Rough figures, taken from calculations and perturbed at random.

Next is the boron-boron pair (B_Al–B_Al) in AlN (remark: some electrons of B_Al–B_Al(-2) may be the host's own), where approximate HSE06 puts the metastable (-/2-) thermodynamic transition level below the conduction band edge at about 0.8 eV.
This section concerns the Σ13(510) boundary of Mo with C segregated to the compact substitutional site, whose E_seg per defect in approximate r2SCAN (Ansatz, on a learned potential's structure, grain ang: 16, mesh ang: 45, relaxed ang: 11) is -0.90 eV.
The approximate r2SCAN+rVV10 prediction for the separation work of the Ag(001)/TiAl-terminated Ti3AlN(001) interface is about 2.4 J/m^2.
Note that the approximate r²SCAN metastable (+/0) thermodynamic transition level above the valence band edge for the copper-germanium pair (Cu_i–Ge_Si) in quartz (SiO2) (No. 154) is 4.04 eV.
Q: What is the approximate HSE06 highest transition state energy for dopant hopping for migration of the Ga_La–V_La pair in hexagonal La2O3 (q = -3)? A: about 1.18 eV.
